(HfO2)0.704(Al2O3)0.235(SiO2)0.062 glass was studied in ML-r2SCAN+rVV10 (remark: a learned potential made the glass), where its density equals 7.20 g/cm³. Within ML-r2SCAN with HSE06 band edges, a TiAl3 contact on AlP(001) (remark: this method failed a lab check) is found to have an electron barrier of 0.48 eV. the Fe1 Ge2 Mn1 Y1 (100) surface (I-4m2) was studied in ML-RPBE, where its adsorption energy of C by RPBE equals 2.26 eV. Fe2 Ni2 O7 Sr1 (I4/mmm) was studied in ML-r2SCAN+U, where its plasma frequency equals 2.41 eV. Within ML-r²SCAN, a TaB contact on Ga2AsSb(110) is found to have an interface energy of 1.84 J/m². Within ML-r2SCAN+rVV10 with HSE06 band edges, Pm-3n V3Ge(111) on R-3c Ga2O3(01-12), fit 2 (remark: this method failed a lab check) is found to have an electron barrier of 0.66 eV. Within ML-r²SCAN, the Ag1 Cu2 Ni1 Y2 Zn1 (112) surface (P-1) is found to have a surface energy of 1.27 J/m2. Within ML-r²SCAN, Ca4N2ClF (R-3m) is found to have a bulk modulus of 69 GPa. Sc_Al in aluminium nitride (P6_3mc) was studied in ML-r2SCAN with HSE06 band edges (remark: further charges may be stable), where its transition level above valence band (+1/0) equals 0.13 eV. Within an ML model of the study of a defect (r2SCAN+rVV10, against HSE06's band edges), H_i in Y2MgSe4 spinel (remark: further charges may be stable) is found to have a defect's formation energy in mid-gap, under the growth that favours it of 1.55 eV. Cd1 Sb2 Zr1 (I-42d) was studied in ML-r²SCAN, where its shear modulus equals 12.8 GPa. Within ML-HSE06, the Fe1 K4 Te3 (001) surface (C2/c) (from the bulk band edges) is found to have an ionization energy of 3.48 eV. Within ML-r2SCAN+rVV10, Mg2HgSe3 (Cc) is found to have a mean lattice thermal conductivity with one isotope of each element at 300 K by the Boltzmann equation in r2SCAN of 1.25 W/(m K). V_S in B6 Hg4 K2 S1 Se13 (P1) (in the growth that favours it most) was studied in ML-r2SCAN+rVV10 with HSE06 band edges (remark: further charges may be stable), where its formation energy with Fermi level in mid gap equals 1.11 eV. the GaSb0.4375As0.5625/In0.625Al0.25Ga0.125P interface, pseudomorphic on GaAs(001) was studied in ML-HSE06 + SOC (remark: this method failed a lab check), where its hole barrier from the first layer into the second equals 1.15 eV. the Pd5 Sb3 (010) surface (Cmmm) was studied in ML-r²SCAN, where its surface energy equals 0.59 J/m2. Cs1 In2 Na1 O4 (R-3m) was studied in ML-r²SCAN, where its estimated band gap equals 2.71 eV. As2 Be2 Sr1 (P-3m1) was studied in ML-r²SCAN (remark: without LO-TO splitting), where its top optical phonon equals 471 cm-1. (TeO2)0.802(Nb2O5)0.15(Bi2O3)0.048 glass was studied in ML-r2SCAN with HSE06's shift (remark: a learned potential made the glass; this method failed a lab check), where its estimated Tauc gap equals 3.59 eV. the orthorhombic inverse perovskite Sr3SiO (102) surface was studied in ML-r²SCAN, where its ionization energy equals 2.11 eV. Within ML-HSE06 + SOC, GaAs/AlAs0.75Sb0.25 on GaSb(001) (remark: this method failed a lab check) is found to have a hole barrier from the first layer into the second of 0.37 eV. O8 S1 W2 Zn2 (Pm) was studied in ML-r²SCAN, where its mean electron mass equals 2.73 m_e. Within ML-r²SCAN, an isolated Co impurity in molybdenum (Im-3m) is found to have a heat of solution from its element of 0.89 eV. Al1 In1 O6 Sc2 (P1) (temperature: 300) was studied in ML-r²SCAN, where its mean lattice thermal conductivity with one isotope of each element at 300 K by the Boltzmann equation in r2SCAN equals 9.1 W/(m K).